Machine-learning estimates, not calculations

| Crystal | Space group | Case | Functional | Result |
|---|---|---|---|---|
| HfO2 | Pca21 | vacancy of Hf next to interstitial Li | ML-predicted HSE06 | reaction energy gain for v_Hf(-4) + Li_i(+1) → v_Hf–Li_i(-3) 3 eV |
| wurtzite ZnO | P63mc | Nb_Zn-V_Zn pair | surrogate HSE06 | charge-conserving binding energy for Nb_Zn(+3) + v_Zn(-1) → Nb_Zn–v_Zn(+2) 2.22 eV |
| zinc-blende GaAs | F-43m | Cl in place of one As atom paired with a Mg atom occupying a Ga site | ML-estimated HSE06 | pair binding energy for a Fermi level at the conduction band's bottom 0.76 eV |
| zinc-blende AlAs | F-43m | V_As defect with Ti substituting for Al as its nearest neighbour | ML-estimated HSE06 | binding energy (Fermi level at the conduction band's bottom) 0.89 eV |
| monoclinic ZrO2 | - | H atom at an interstitial site beside substitutional S on the O sublattice | ML-predicted HSE06 | binding energy, neutral complex from neutral partners 0.34 eV |
| Si2N2O | Cmc21 | Ge_Si-Mn_i complex | surrogate HSE06 | pair binding energy at total charge -2 0.77 eV |
| silicon | - | complex of substitutional Ag on the Si sublattice and C at a Si site | estimated HSE06 | binding energy in the neutral charge state 0.77 eV |
| zinc-blende InP | - | one Na atom in an interstitial position adjacent to B at a site normally held by In | estimated HSE06 | binding energy with pair and constituents neutral 0.01 eV |
| theta-Al2O3 | - | Ti on Al's site next to interstitial H | surrogate HSE06 | charge-conserving binding energy for Ti_Al(0) + H_i(-1) → Ti_Al–H_i(-1) 0.61 eV |
| 4H-SiC | P63mc | substitutional Ti on the C sublattice paired with a H_i interstitial | ML-estimated HSE06 | binding energy associated with Ti_C(+1) + H_i(+1) → Ti_C–H_i(+2) 0.63 eV |
| diamond (C) | - | interstitial Cr atom adjacent to Sb at a site normally held by C | ML-HSE06 | binding energy (positive if they attract) (Sb_C(+1) + Cr_i(+2) → Sb_C–Cr_i(+3)) -1.41 eV |
| rhombohedral perovskite LaAlO3 | - | substitutional Zn on the Al sublattice paired with a Cu_i interstitial | surrogate HSE06 | binding energy of the pair in charge state 0 0.47 eV |